Estimates for ideal, clean interfaces

## I4/m Ti$_4$O$_5$ (100) grown on I-42m Cu$_2$CdSiTe$_4$ (001)
ML-r²SCAN+rVV10 results
remark: this method failed a lab check: work of separation
work of separation (WoS): 1.28 J m⁻²

## P21/c MoO2(10-1) on Pbam Ca2SnO4(010)
ML-r²SCAN+rVV10 results
remark: this method failed a lab check: work of separation
work of separation (WoS): 1.43 J m⁻²

## Im-3m Nb (110) grown on Pnma PdGe (101)
ML-r²SCAN+rVV10 results
work of separation (WoS): 3.59 J m⁻²

## Pm-3m PrCd (111) grown on Pm-3m Pd$_3$Sn (111)
ML-r²SCAN+rVV10 results
work of separation (WoS): 2.77 J m⁻²

## P-62m Pd2Si(10-10) on P63mc CdS(11-20)
ML-r²SCAN+rVV10 results
remark: this method failed a lab check: work of separation
work of separation (WoS): 1.25 J m⁻²

## F-43m CuBr (110) grown on F-43m BeS (110)
ML-r²SCAN+rVV10 results
work of separation (WoS): 0.19 J m⁻²

## Fm-3m SnTe (111) grown on P-3m1 La$_2$O$_3$ (01-11)
ML-r²SCAN+rVV10 results
work of separation (WoS): 0.49 J m⁻²

## P4/mmm TiAl (001) grown on Pnma NiSi (001)
ML-r²SCAN+rVV10 results
work of separation (WoS): 4.71 J m⁻²